Machine-learning estimates, not calculations

[ML-predicted HSE06] 4H-SiC, Br_C-N_C complex: reaction energy gain for Br_C(+3) + N_C(+1) → Br_C–N_C(+4) = -1.23 eV
[ML-HSE06] monoclinic HfO2, Fe on Hf's site next to Mg on Hf's site: energy lowering upon pairing, Fe_Hf(-2) + Mg_Hf(-2) → Fe_Hf–Mg_Hf(-4) = -0.73 eV